ML-r2SCAN meta-GGA gives Sr4AgZn3 (space group Pmm2) a rigidity modulus of 12 GPa.
ML-DFT (PBEsol) predicts that Ca6Zn5Al (space group Cmmm) has a rigidity modulus of 24 GPa.
ML-r2SCAN meta-GGA predicts that Cs4P2S9 (space group C2/c) has a rigidity modulus of 6 GPa.
ML-r2SCAN meta-GGA gives Ca2ZrH2IrO8 (space group P63) a rigidity modulus of 40 GPa.